ML-r2SCAN+U predicts that Co1 O6 Pb1 Ti2 (space group R$\bar{3}$) (at 300 K) has an isotopically pure lattice thermal conductivity of 3.6 W/(m K).
ML-r²SCAN predicts that Lu7YTa8O32 (space group C2) has a mean lattice thermal conductivity with one isotope of each element at 300 K by the Boltzmann equation in r2SCAN of 3.3 W/(m K).
ML-r²SCAN gives Hg1 Mg1 Ni2 O4 (space group P$\bar{3}$m1) a mean lattice thermal conductivity with one isotope of each element at 300 K by the Boltzmann equation in r2SCAN of 17.9 W/(m K).
ML-r²SCAN predicts that Ca2 O5 Y2 (space group C2/m) has a mean lattice thermal conductivity with one isotope of each element at 300 K by the Boltzmann equation in r2SCAN of 7.5 W/(m K).
ML-r²SCAN predicts that Ba3 P4 (space group Fdd2) (temperature: 300) has a mean lattice thermal conductivity with one isotope of each element at 300 K by the Boltzmann equation in r2SCAN of 1.43 W/(m K).
ML-r²SCAN gives NaCaTiTaO6 (space group P21) (at 300 K) an isotopically pure lattice thermal conductivity of 3.19 W/(m K).
ML-r²SCAN gives Br1 P1 S2 Zn4 (space group I$\bar{4}$) (temperature: 300) a mean lattice thermal conductivity with one isotope of each element at 300 K by the Boltzmann equation in r2SCAN of 3.4 W/(m K).
ML-r2SCAN+rVV10 predicts that Ac3 Al1 Ba1 C9 Fe3 (space group P4$_1$) (temperature: 300) has a mean lattice thermal conductivity with one isotope of each element at 300 K by the Boltzmann equation in r2SCAN of 3.6 W/(m K).